Surrogate-model predictions (not simulated directly)

triclinic C₁₄H₃₈N₄MnO₁₀ (space group P1̄) was studied in ML-r2SCAN+rVV10, where its J_s equals 0.087 T. VHg2Bi (space group P4/mmm) was studied in ML-r2SCAN+rVV10, where its J_s equals 0.002 T.